Rough figures, taken from calculations and perturbed at random

approximate HSE06 predicts that a nearest-neighbor pair of phosphorus at a silicon site and boron on the silicon site in 3C-SiC has a binding energy for E_F pinned at the conduction band's bottom of 0.45 eV.
approximate HSE06 predicts that N at a C site next to S at a C site in diamond (remark: N_C–S_C(-1) has rearranged away from the named sites) has a transition level below conduction band (+1/-1) of 1.19 eV.
approximate HSE06 predicts that the F_O-Ge_In pair in bixbyite In2O3 has a neutral complex dissociation energy of -0.22 eV.
approximate HSE06 gives N on the O sublattice paired with Zn occupying one Ga site at nearest-neighbour distance in β-Ga2O3 (remark: the host may rearrange around N_O–Zn_Ga(+4)) an energy gain upon N_O(+4) + Zn_Ga(0) → N_O–Zn_Ga(+4) of 1.47 eV.